Estimated by a model fitted to DFT

{"compound": "Cmcm TiSi2(021) on R-3m Bi3Se4(0001)", "method": "surrogate r2SCAN+rVV10", "work of separation [J/m²]": 1.16}
{"compound": "Zr₂Si(101) grown on NbAu₂(112̄0)", "method": "surrogate r2SCAN+rVV10", "work of separation [J/m²]": 3.45}
{"compound": "Pd₃Te₂(110) grown on OsP₂(010)", "method": "surrogate r2SCAN+rVV10", "remark": "this method failed a lab check: work of separation", "work of separation [J/m²]": 2.1}
{"compound": "Pm-3m YZn(110) on F-43m InAs(110)", "method": "surrogate r2SCAN+rVV10", "remark": "this method failed a lab check: work of separation", "work of separation [J/m²]": 1.88}
{"compound": "Pt(100) grown on Al(111)", "method": "surrogate r2SCAN+rVV10", "work of separation [J/m²]": 5.31}
{"compound": "BaPd(010) grown on Re(0001)", "method": "surrogate r2SCAN+rVV10", "work of separation [J/m²]": 1.8}
{"compound": "HfSe₃(001) grown on LiH(100)", "method": "surrogate r2SCAN+rVV10", "work of separation [J/m²]": 0.41}
{"compound": "ZrSi₂(010) grown on CuAl(001)", "method": "surrogate r2SCAN+rVV10", "work of separation [J/m²]": 3.1}
{"compound": "BaPd(111) grown on Nb₂GaC(0001)", "method": "surrogate r2SCAN+rVV10", "work of separation [J/m²]": 2.44}
{"compound": "Nb₂GaC(0001) grown on AlF₃(011̄2)", "method": "surrogate r2SCAN+rVV10", "remark": "this method failed a lab check: work of separation", "work of separation [J/m²]": 0.9}
{"compound": "NiGe(001) grown on CuRhO₂(112̄0)", "method": "surrogate r2SCAN+rVV10", "remark": "this method failed a lab check: work of separation", "work of separation [J/m²]": 2.22}
{"compound": "ThSe(100) grown on YGa₂(101̄1)", "method": "surrogate r2SCAN+rVV10", "work of separation [J/m²]": 1.41}
{"compound": "Pd₄S(001) grown on 4H SiC(112̄0)", "method": "surrogate r2SCAN+rVV10", "remark": "this method failed a lab check: work of separation", "work of separation [J/m²]": 3.63}
{"compound": "Ti₃B₄(001) grown on V₅Si₃(101)", "method": "surrogate r2SCAN+rVV10", "work of separation [J/m²]": 4.3}
{"compound": "CrB(111) grown on K₂Te(110)", "method": "surrogate r2SCAN+rVV10", "remark": "this method failed a lab check: work of separation", "work of separation [J/m²]": 0.81}
{"compound": "HfGe₂(010) grown on BaF₂(111)", "method": "surrogate r2SCAN+rVV10", "remark": "this method failed a lab check: work of separation", "work of separation [J/m²]": 0.73}
{"compound": "CoSn₂(100) grown on Sc₃InN(111)", "method": "surrogate r2SCAN+rVV10", "work of separation [J/m²]": 2.2}
{"compound": "Po(100) grown on PdHg(110)", "method": "surrogate r2SCAN+rVV10", "work of separation [J/m²]": 1.1}
{"compound": "Ni₂In₃(0001) grown on RbTmO₂(101̄4)", "method": "surrogate r2SCAN+rVV10", "remark": "this method failed a lab check: work of separation", "work of separation [J/m²]": 0.84}
{"compound": "Fe₃Al₂Si₄(010) grown on Cu₂SiS₃(010)", "method": "surrogate r2SCAN+rVV10", "remark": "this method failed a lab check: work of separation", "work of separation [J/m²]": 1.88}
{"compound": "Mo(110) in contact with SnO2-terminated BaSnO₃(001)", "method": "surrogate r2SCAN+rVV10", "remark": "this method failed a lab check: a work of adhesion's change between two substrates", "work of separation [J/m²]": 2.49}
{"compound": "Cmce Ga(100) on Fd-3m LaNi2(111)", "method": "surrogate r2SCAN+rVV10", "work of separation [J/m²]": 2.3}
{"compound": "Ni(100) grown on ferroelectric orthorhombic HfO₂(100)", "method": "surrogate r2SCAN+rVV10", "remark": "this method failed a lab check: work of separation", "work of separation [J/m²]": 1.92}
{"compound": "AlN(0001)B grown on ZnO(101̄0)", "method": "surrogate r2SCAN+rVV10", "work of separation [J/m²]": 2.71}
{"compound": "hexagonal Co(101̄0) grown on Rh(110)", "method": "surrogate r2SCAN+rVV10", "work of separation [J/m²]": 3.94}
{"compound": "BaSnO₃(100) grown on ZnO(101̄0)", "method": "surrogate r2SCAN+rVV10", "work of separation [J/m²]": 1.49}
{"compound": "Fe₂B(001) grown on δ-NbN(100)", "method": "surrogate r2SCAN+rVV10", "work of separation [J/m²]": 2.88}
{"compound": "V(100) grown on CaSe(100)", "method": "surrogate r2SCAN+rVV10", "remark": "this method failed a lab check: work of separation", "work of separation [J/m²]": 1.02}
{"compound": "ZrN(100) grown on CaZnF₄(001)", "method": "surrogate r2SCAN+rVV10", "remark": "this method failed a lab check: work of separation", "work of separation [J/m²]": 1.43}
{"compound": "Re(0001) grown on NaBiO₃(0001)", "method": "surrogate r2SCAN+rVV10", "remark": "this method failed a lab check: work of separation", "work of separation [J/m²]": 4.58}
{"compound": "CoAl(110) in contact with CaF₂(110)", "method": "surrogate r2SCAN+rVV10", "remark": "this method failed a lab check: a work of adhesion's change between two substrates", "work of separation [J/m²]": 0.58}
{"compound": "Cmcm NiB(111) on P6/mmm YCu5(10-10)", "method": "surrogate r2SCAN+rVV10", "work of separation [J/m²]": 3.12}